Learned estimates of DFT results for possibly hypothetical materials

When In0.25Ga0.75As0.4375P0.5625/Hg0.6875Mg0.3125S0.6875Se0.3125 on GaAs(001) is calculated with ML-HSE06 + spin-orbit coupling (remark: this method failed a lab check), the band offset VBM(In$_{0.25}$Ga$_{0.75}$As$_{0.4375}$P$_{0.5625}$) − VBM(Hg$_{0.6875}$Mg$_{0.3125}$S$_{0.6875}$Se$_{0.3125}$) is 0.49 eV.
We ran ML-HSE06 + spin-orbit coupling on the In$_{0.0625}$Al$_{0.1875}$Ga$_{0.75}$As/GaAs interface, (110) orientation, at the in-plane lattice constant of GaSb (remark: this method failed a lab check) and found that its band offset VBM(In$_{0.0625}$Al$_{0.1875}$Ga$_{0.75}$As) − VBM(GaAs) is -0.11 eV.
When In0.5Ga0.5As/In0.1875Al0.25Ga0.5625P on InP(001) is calculated with ML-HSE06 + spin-orbit coupling (remark: this method failed a lab check), the band offset VBM(In$_{0.5}$Ga$_{0.5}$As) − VBM(In$_{0.1875}$Al$_{0.25}$Ga$_{0.5625}$P) is 0.25 eV.
We ran ML-HSE06 + spin-orbit coupling on the In$_{0.75}$Ga$_{0.25}$As$_{0.9375}$Sb$_{0.0625}$/In$_{0.4375}$Al$_{0.375}$Ga$_{0.1875}$As$_{0.75}$Sb$_{0.25}$ interface, (001) orientation, at the in-plane lattice constant of InP (remark: this method failed a lab check) and found that its band offset VBM(In$_{0.75}$Ga$_{0.25}$As$_{0.9375}$Sb$_{0.0625}$) − VBM(In$_{0.4375}$Al$_{0.375}$Ga$_{0.1875}$As$_{0.75}$Sb$_{0.25}$) is 0.03 eV.
When the HgMgS (37.5% Hg)/InP interface, (001) orientation, at the in-plane lattice constant of GaAs is calculated with ML-HSE06 + spin-orbit coupling (remark: this method failed a lab check), the band offset VBM(Hg$_{0.375}$Mg$_{0.625}$S) − VBM(InP) is -1.14 eV.
We ran ML-HSE06 + spin-orbit coupling on In0.75Al0.25As0.3125P0.125Sb0.5625/CdS0.0625Te0.9375 on CdTe(001) (remark: this method failed a lab check) and found that its band offset VBM(In$_{0.75}$Al$_{0.25}$As$_{0.3125}$P$_{0.125}$Sb$_{0.5625}$) − VBM(CdS$_{0.0625}$Te$_{0.9375}$) is 0.51 eV.
When the MgZnO (12.5% Mg)/InAlN (31.25% In) interface, (0001) orientation, at the in-plane lattice constant of In$_{0.3125}$Al$_{0.6875}$N is calculated with ML-HSE06 + spin-orbit coupling (remark: this method failed a lab check), the band offset VBM(Mg$_{0.125}$Zn$_{0.875}$O) − VBM(In$_{0.3125}$Al$_{0.6875}$N) is 0.04 eV.
We ran ML-HSE06 + spin-orbit coupling on In0.625Ga0.375As0.6875P0.3125/AlAs on InP(001) (remark: this method failed a lab check) and found that its band offset VBM(In$_{0.625}$Ga$_{0.375}$As$_{0.6875}$P$_{0.3125}$) − VBM(AlAs) is 0.29 eV.
We ran ML-HSE06 + spin-orbit coupling on Ge0.90625Sn0.09375/Si0.0625Ge0.9375 on Si0.21875Ge0.78125(110) (remark: this method failed a lab check) and found that its band offset VBM(Ge$_{0.90625}$Sn$_{0.09375}$) − VBM(Si$_{0.0625}$Ge$_{0.9375}$) is 0.28 eV.
We ran ML-HSE06 + spin-orbit coupling on the Si/Si$_{0.75}$Ge$_{0.15625}$Sn$_{0.09375}$ interface, (001) orientation, at the in-plane lattice constant of AlAs$_{0.9375}$Sb$_{0.0625}$ (remark: this method failed a lab check) and found that its band offset VBM(Si) − VBM(Si$_{0.75}$Ge$_{0.15625}$Sn$_{0.09375}$) is -0.16 eV.
We ran ML-HSE06 + spin-orbit coupling on the In$_{0.125}$Al$_{0.5625}$Ga$_{0.3125}$Sb/InGaSb (31.25% In) interface, (001) orientation, at the in-plane lattice constant of GaSb (remark: this method failed a lab check) and found that its band offset VBM(In$_{0.125}$Al$_{0.5625}$Ga$_{0.3125}$Sb) − VBM(In$_{0.3125}$Ga$_{0.6875}$Sb) is -0.30 eV.
When the SiGe (87.5% Ge)/InAsP (81.25% P) interface, (001) orientation, at the in-plane lattice constant of Si$_{0.25}$Ge$_{0.75}$ is calculated with ML-HSE06 + spin-orbit coupling (remark: this method failed a lab check), the band offset VBM(Si$_{0.125}$Ge$_{0.875}$) − VBM(InAs$_{0.1875}$P$_{0.8125}$) is 0.56 eV.
We ran ML-HSE06 + spin-orbit coupling on the ZnCdSe (68.75% Zn)/In$_{0.0625}$Al$_{0.9375}$As$_{0.75}$P$_{0.25}$ interface, (001) orientation, at the in-plane lattice constant of In$_{0.4375}$Ga$_{0.5625}$P (remark: this method failed a lab check) and found that its band offset VBM(Zn$_{0.6875}$Cd$_{0.3125}$Se) − VBM(In$_{0.0625}$Al$_{0.9375}$As$_{0.75}$P$_{0.25}$) is -0.25 eV.
We ran ML-HSE06 + spin-orbit coupling on the InGaN (50% In)/AlGaSb (93.75% Al) interface, (001) orientation, at the in-plane lattice constant of InAs$_{0.25}$P$_{0.75}$ (remark: this method failed a lab check) and found that its band offset VBM(In$_{0.5}$Ga$_{0.5}$N) − VBM(Al$_{0.9375}$Ga$_{0.0625}$Sb) is -0.85 eV.
When MgS0.375Se0.625/Hg0.6875Mg0.3125S on MgS0.3125Se0.6875(001) is calculated with ML-HSE06 + spin-orbit coupling (remark: this method failed a lab check), the band offset VBM(MgS$_{0.375}$Se$_{0.625}$) − VBM(Hg$_{0.6875}$Mg$_{0.3125}$S) is -0.65 eV.
When the Hg$_{0.1875}$Cd$_{0.8125}$S$_{0.0625}$Te$_{0.9375}$/Hg$_{0.625}$Zn$_{0.3125}$Cd$_{0.0625}$Te interface, (001) orientation, at the in-plane lattice constant of Hg$_{0.1875}$Mg$_{0.8125}$Te is calculated with ML-HSE06 + spin-orbit coupling (remark: this method failed a lab check), the band offset VBM(Hg$_{0.1875}$Cd$_{0.8125}$S$_{0.0625}$Te$_{0.9375}$) − VBM(Hg$_{0.625}$Zn$_{0.3125}$Cd$_{0.0625}$Te) is -0.24 eV.
When the ZnCdS (31.25% Zn)/AlAsP (18.75% P) interface, (001) orientation, at the in-plane lattice constant of Zn$_{0.3125}$Mg$_{0.6875}$S is calculated with ML-HSE06 + spin-orbit coupling (remark: this method failed a lab check), the band offset VBM(Zn$_{0.3125}$Cd$_{0.6875}$S) − VBM(AlAs$_{0.8125}$P$_{0.1875}$) is -1.01 eV.
When the ZnSe/In$_{0.8125}$Ga$_{0.1875}$As$_{0.125}$P$_{0.875}$ interface, (001) orientation, at the in-plane lattice constant of GaAs is calculated with ML-HSE06 + spin-orbit coupling (remark: this method failed a lab check), the band offset VBM(ZnSe) − VBM(In$_{0.8125}$Ga$_{0.1875}$As$_{0.125}$P$_{0.875}$) is -0.61 eV.
We ran ML-HSE06 + spin-orbit coupling on the Si$_{0.03125}$Ge$_{0.875}$Sn$_{0.09375}$/SiGe (18.75% Ge) interface, (110) orientation, at the in-plane lattice constant of Si$_{0.96875}$Sn$_{0.03125}$ (remark: this method failed a lab check) and found that its band offset VBM(Si$_{0.03125}$Ge$_{0.875}$Sn$_{0.09375}$) − VBM(Si$_{0.8125}$Ge$_{0.1875}$) is 1.04 eV.
We ran ML-HSE06 + spin-orbit coupling on the AlPSb (93.75% Sb)/In$_{0.6875}$Al$_{0.125}$Ga$_{0.1875}$As interface, (001) orientation, at the in-plane lattice constant of GaAs$_{0.25}$Sb$_{0.75}$ (remark: this method failed a lab check) and found that its band offset VBM(AlP$_{0.0625}$Sb$_{0.9375}$) − VBM(In$_{0.6875}$Al$_{0.125}$Ga$_{0.1875}$As) is 0.33 eV.
When the HgZnS (50% Hg)/AlAs interface, (001) orientation, at the in-plane lattice constant of GaAs is calculated with ML-HSE06 + spin-orbit coupling (remark: this method failed a lab check), the band offset VBM(Hg$_{0.5}$Zn$_{0.5}$S) − VBM(AlAs) is -0.58 eV.
We ran ML-HSE06 + spin-orbit coupling on the SiGe (90.625% Ge)/ZnSTe (12.5% Te) interface, (110) orientation, at the in-plane lattice constant of GaAs (remark: this method failed a lab check) and found that its band offset VBM(Si$_{0.09375}$Ge$_{0.90625}$) − VBM(ZnS$_{0.875}$Te$_{0.125}$) is 1.52 eV.
When the In$_{0.125}$Ga$_{0.875}$As$_{0.1875}$Sb$_{0.8125}$/AlGaSb (25% Al) interface, (001) orientation, at the in-plane lattice constant of AlP$_{0.25}$Sb$_{0.75}$ is calculated with ML-HSE06 + spin-orbit coupling (remark: this method failed a lab check), the band offset VBM(In$_{0.125}$Ga$_{0.875}$As$_{0.1875}$Sb$_{0.8125}$) − VBM(Al$_{0.25}$Ga$_{0.75}$Sb) is 0.01 eV.
When the GaAsSb (62.5% Sb)/InGaAs (81.25% In) interface, (001) orientation, at the in-plane lattice constant of In$_{0.75}$Ga$_{0.25}$As is calculated with ML-HSE06 + spin-orbit coupling (remark: this method failed a lab check), the band offset VBM(GaAs$_{0.375}$Sb$_{0.625}$) − VBM(In$_{0.8125}$Ga$_{0.1875}$As) is 0.43 eV.